{"compound": "amorphous B83H17 at 2.191 g/cm³", "method": "ML-r²SCAN+rVV10", "remark": "a learned potential made the glass", "formation energy per atom (E_form) [eV atom⁻¹]": 0.2}